C on Sb's site in CdTlSbTe (R3m) was studied in ML-r²SCAN+rVV10 with HSE06 band edges (remark: further charges may be stable), where its (−1/0) thermodynamic transition level above the valence band edge equals 0.0 eV.

Within ML-HSE06, N incorporated on the O sublattice (N_O) in monoclinic Ca1 O2 (No. 15) (remark: further charges may be stable) is found to have a (−1/0) thermodynamic transition level above the valence band edge of 3.0 eV.

Within ML-r²SCAN with HSE06 band edges, C incorporated on the Se sublattice (C_Se) in monoclinic Cu3 P1 S1 Se3 (No. 8) (remark: further charges may be stable) is found to have a (−1/0) thermodynamic transition level above the valence band edge of 0.2 eV.

Si on V's site in Mg2V2O7 (P21/c) was studied in ML-r²SCAN with HSE06 band edges (remark: further charges may be stable), where its (−1/0) thermodynamic transition level above the valence band edge equals 1.9 eV.

Within ML-r²SCAN with HSE06 band edges, Cr on Nb's site in FrNbO3 (P21/c) (remark: further charges may be stable) is found to have a (−1/0) thermodynamic transition level above the valence band edge of 2.8 eV.

Se vacancy in CuInGeSe4 (I-4) was studied in ML-r²SCAN+rVV10 with HSE06 band edges (remark: further charges may be stable), where its (−1/0) thermodynamic transition level above the valence band edge equals 1.4 eV.

Within ML-r²SCAN with HSE06 band edges, Cd incorporated on the Sr sublattice (Cd_Sr) in orthorhombic Mg2 S3 Sr1 (No. 43) (remark: further charges may be stable) is found to have a (−1/0) thermodynamic transition level above the valence band edge of 3.7 eV.

Within ML-r²SCAN with HSE06 band edges, a Mg-on-C antisite defect (Mg_C) in monoclinic C1 Mg1 O5 Si1 (No. 5) (remark: further charges may be stable) is found to have a (−1/0) thermodynamic transition level above the valence band edge of 2.7 eV.

Within ML-HSE06, I incorporated on the O sublattice (I_O) in orthorhombic O5 P2 (No. 19) (remark: further charges may be stable) is found to have a (−1/0) thermodynamic transition level above the valence band edge of 4.5 eV.

N incorporated on the Se sublattice (N_Se) in monoclinic ordered GeTe0.5Se0.5 (No. 6) was studied in ML-r²SCAN+rVV10 with HSE06 band edges (remark: further charges may be stable), where its (−1/0) thermodynamic transition level above the valence band edge equals 0.0 eV.

A S-on-Cd antisite defect (S_Cd) in cubic ordered Cd0.25Hg0.75S (No. 215) was studied in ML-r²SCAN with HSE06 band edges (remark: further charges may be stable), where its (−1/0) thermodynamic transition level above the valence band edge equals 1.0 eV.

K incorporated on the Ba sublattice (K_Ba) in monoclinic Ba1 Ga2 Ge2 O8 (No. 14) was studied in ML-HSE06 (remark: further charges may be stable), where its (−1/0) thermodynamic transition level above the valence band edge equals 0.8 eV.

Within ML-r²SCAN+rVV10 with HSE06 band edges, Ga on Te's site in HgGaTe2 (I-42d) (remark: further charges may be stable) is found to have a (−1/0) thermodynamic transition level above the valence band edge of 0.4 eV.

Within ML-r²SCAN with HSE06 band edges, Li incorporated on the Sr sublattice (Li_Sr) in tetragonal ordered Sr0.5Ca0.5O (No. 141) (remark: further charges may be stable) is found to have a (−1/0) thermodynamic transition level above the valence band edge of 0.9 eV.

Li incorporated on the Mg sublattice (Li_Mg) in tetragonal Cd1 Mg2 S4 Zn1 (No. 121) was studied in ML-r²SCAN with HSE06 band edges (remark: further charges may be stable), where its (−1/0) thermodynamic transition level above the valence band edge equals 0.9 eV.

Within ML-r²SCAN with HSE06 band edges, Li incorporated on the Be sublattice (Li_Be) in orthorhombic B6 Be3 Mn1 O14 (No. 44) (remark: further charges may be stable) is found to have a (−1/0) thermodynamic transition level above the valence band edge of 1.0 eV.

Within ML-r²SCAN with HSE06 band edges, Li incorporated on the Zn sublattice (Li_Zn) in trigonal Ba1 O2 Se2 Sr1 Zn2 (No. 156) (remark: further charges may be stable) is found to have a (−1/0) thermodynamic transition level above the valence band edge of 0.6 eV.

Co on Cd's site in CdZnTe2 (I-42d) was studied in ML-HSE06 (remark: further charges may be stable), where its (−1/0) thermodynamic transition level above the valence band edge equals 1.5 eV.

A Sc-on-In antisite defect (Sc_In) in trigonal In4 O9 Sc2 (No. 165) was studied in ML-r²SCAN with HSE06 band edges (remark: further charges may be stable), where its (−1/0) thermodynamic transition level above the valence band edge equals 4.5 eV.

Within ML-r²SCAN with HSE06 band edges, a Mo-on-Nd antisite defect (Mo_Nd) in orthorhombic Li2 Mo2 Na1 Nd1 O13 Si2 (No. 60) (remark: further charges may be stable; 4f levels left out) is found to have a (−1/0) thermodynamic transition level above the valence band edge of 4.9 eV.

Within ML-r²SCAN with HSE06 band edges, S incorporated on the F sublattice (S_F) in hexagonal B1 Ba1 F1 O3 Zn1 (No. 174) (remark: further charges may be stable) is found to have a (−1/0) thermodynamic transition level above the valence band edge of 2.1 eV.

Within ML-r²SCAN with HSE06 band edges, the F self-interstitial (F_i) in rhombohedral As1 F6 Li1 (No. 148) (remark: further charges may be stable) is found to have a (−1/0) thermodynamic transition level above the valence band edge of 4.2 eV.

Be incorporated on the B sublattice (Be_B) in orthorhombic B1 Li3 S3 (No. 62) was studied in ML-DD-RSH-CAM (remark: further charges may be stable), where its (−1/0) thermodynamic transition level above the valence band edge equals 1.9 eV.

Within ML-DD-RSH-CAM, Li incorporated on the Zn sublattice (Li_Zn) in orthorhombic La2 Mg1 Te5 Zn1 (No. 36) (remark: further charges may be stable) is found to have a (−1/0) thermodynamic transition level above the valence band edge of 0.0 eV.